Estimates, from a fitted model

# ML-estimated band gap [eV]; ML-estimated linear thermal expansion coefficient [10⁻⁶/K]; ML-estimated atomic volume Ω [Å³ per atom]
ytterbium manganese nickel oxide (Yb2MnNiO6) | 1.58 10.2 10.55
Y4Ge6BN13 | 3.39 5.1 12.84
rubidium tin beryllium sulfide (Rb2Sn2Be3S8) | 2.95 17.6 24.0
CaSe0.5Te0.5 | 3.76 14.4 29.0
Y0.76La0.24CoB5O10 | 3.97 7.3 9.10
lanthanum samarium sulfide (La0.8Sm0.2S1.9) | 2.06 14.6 23.0
copper gallium telluride (CuGa5Te8) | 1.06 9.8 29.5
Ca3ClFeS4 | 1.58 14.9 22.4
Cs2AgBi0.87Sb0.13Br6 | 2.14 25.2 36.2
ordered K0.5Na0.5CeSe2 | 2.27 16.5 29.6
Cd2As3Cl0.8O0.2 | 1.45 11.0 24.4
HgRbSe2.82Te0.18Y | 2.26 18.5 29.5
Re0.95Tc0.05Te2Cl12 | 1.76 30.2 28.1
CaOPrSb | 1.49 13.5 23.9
sodium tantalum gallium oxide (NaTa2Ga3O10) | 4.33 6.9 12.43
calcium oxide (CaO2) | 5.22 16.7 12.15